Estimates for ideal, clean interfaces

Compound, Method, Work of separation W_sep [J/m2]
Cmcm TaB(111) on P63/mcm Ti5Si3(10-11), ML-r2SCAN+rVV10, 4.69